ML-r²SCAN+rVV10 predicts that the hexagonal Nb5N6(10-10)/orthorhombic KCuO2(010) interface (remark: this method failed a lab check) has a work of separation of 3.01 J/m².
ML-r²SCAN+rVV10 predicts that the CdSb-type ZnAs(010)/tetragonal BaTiO3(110) interface, lattice match 2 (remark: this method failed a lab check) has a work of separation of 0.91 J/m².